Neural-network predictions (not simulated directly).

## Sr3Bi2H (space group Cmcm)
ML-r²SCAN+rVV10 results
Pugh's ductility index (B/G): 1.55

## BaOs2Zn2Ni (space group P4/mmm)
ML-r2SCAN meta-GGA results
Pugh's ductility index (B/G): 1.84